Machine-learning estimates for known or invented materials (not calculations).

Compound  Symmetry  Theory  Minimum plasma energy ħω_p [eV]
Co3FeGe2  P-3m1  ML-r²SCAN  4.01
Ni7Re3  Cmcm  ML-r²SCAN  2.03